{"formula": "As2 Eu2 Ni1", "sg": "C2/m", "xc": "ML-DFT (r2SCAN)", "ħω_p [eV]": 1.82}
{"formula": "Ba4RhIn", "sg": "P-4m2", "xc": "ML-DFT (r2SCAN)", "ħω_p [eV]": 1.81}
{"formula": "Ca3 Sc4 Y2", "sg": "P3̄m1", "xc": "ML-DFT (r2SCAN)", "ħω_p [eV]": 1.58}
{"formula": "La3 Pt2 Zn3", "sg": "Cmcm", "xc": "ML-DFT (r2SCAN)", "ħω_p [eV]": 2.90}
{"formula": "Ca2Au2Zn", "sg": "Immm", "xc": "ML-DFT (r2SCAN)", "ħω_p [eV]": 5.17}
{"formula": "Cs1 Ga1 La1 Zn1", "sg": "F4̄3m", "xc": "ML-DFT (r2SCAN)", "ħω_p [eV]": 3.86}
{"formula": "La36Ti14Ga7Sb5As", "sg": "Pm-3m", "xc": "ML-r²SCAN+rVV10", "ħω_p [eV]": 1.65}
{"formula": "Ca2 Ge12 Ni5 Zn6", "sg": "Cm", "xc": "ML-DFT (r2SCAN)", "ħω_p [eV]": 3.49}
{"formula": "Ba1 Ir1 Sb3", "sg": "P1̄", "xc": "ML-DFT (r2SCAN)", "ħω_p [eV]": 2.24}
{"formula": "In2 Rh1 Zn2", "sg": "Ibam", "xc": "ML-DFT (r2SCAN)", "ħω_p [eV]": 4.94}
{"formula": "Au6 La1 Sb2 Tb1", "sg": "P4/nmm", "xc": "ML-DFT (r2SCAN)", "ħω_p [eV]": 3.50}
{"formula": "Al9 Pd3 Sc2", "sg": "Cmmm", "xc": "ML-DFT (r2SCAN)", "ħω_p [eV]": 3.30}
{"formula": "Ca2 Pd3 Si2", "sg": "C2/m", "xc": "ML-DFT (r2SCAN)", "ħω_p [eV]": 3.80}
{"formula": "Fe2 Pd2 Pt1", "sg": "Immm", "xc": "ML-DFT (r2SCAN)", "ħω_p [eV]": 5.60}
{"formula": "Ag2 B1 C1 V4", "sg": "P6₃/mmc", "xc": "ML-DFT (r2SCAN)", "ħω_p [eV]": 2.76}
{"formula": "Ca15 La3 Pd21 Rh3 Ru2", "sg": "P3m1", "xc": "ML-DFT (r2SCAN)", "ħω_p [eV]": 2.14}
{"formula": "Ag3 Co2 Ir13 Si6", "sg": "P6/mmm", "xc": "ML-DFT (r2SCAN)", "ħω_p [eV]": 3.42}
{"formula": "Ca2 La5 Mg6 Sr5 Zn2", "sg": "P222₁", "xc": "ML-DFT (r2SCAN)", "ħω_p [eV]": 1.62}
{"formula": "Ca2 Pd5 Sn1", "sg": "I4mm", "xc": "ML-DFT (r2SCAN)", "ħω_p [eV]": 3.12}
{"formula": "Sc3 Se1 Sn2 Te3 Y3", "sg": "P6/mmm", "xc": "ML-r²SCAN+rVV10", "ħω_p [eV]": 2.80}
{"formula": "Ba4Co3In", "sg": "Pmm2", "xc": "ML-DFT (r2SCAN)", "ħω_p [eV]": 1.44}
{"formula": "Au6 Mn2 Rh1", "sg": "C2/m", "xc": "ML-DFT (r2SCAN)", "ħω_p [eV]": 4.37}
{"formula": "Ag4 Ga3 In6 Sc6 Zn9", "sg": "C2/m", "xc": "ML-DFT (r2SCAN)", "ħω_p [eV]": 3.27}
{"formula": "Au1 Ni1 V1", "sg": "I4̄", "xc": "ML-DFT (r2SCAN)", "ħω_p [eV]": 2.35}
{"formula": "Au7CoBi2", "sg": "P-4m2", "xc": "ML-DFT (r2SCAN)", "ħω_p [eV]": 3.78}
{"formula": "Al5 Fe2 Zr1", "sg": "I4/mmm", "xc": "ML-DFT (r2SCAN)", "ħω_p [eV]": 3.24}
{"formula": "Ca17Nb15Zn3Sn3", "sg": "P-6m2", "xc": "ML-DFT (r2SCAN)", "ħω_p [eV]": 1.86}
{"formula": "In2 Ru3", "sg": "R3̄m", "xc": "ML-DFT (r2SCAN)", "ħω_p [eV]": 4.12}
{"formula": "Sn3Ga8", "sg": "Immm", "xc": "ML-DFT (r2SCAN)", "ħω_p [eV]": 7.59}
{"formula": "Al12 Ba3 Cu6 Rh1 Sr2", "sg": "P2/m", "xc": "ML-DFT (r2SCAN)", "ħω_p [eV]": 3.46}
{"formula": "Ga2 Hg1 Sn3", "sg": "P321", "xc": "ML-DFT (r2SCAN)", "ħω_p [eV]": 6.39}
{"formula": "Be1 C24 Sr3 Ta20", "sg": "C2/m", "xc": "ML-DFT (r2SCAN)", "ħω_p [eV]": 3.49}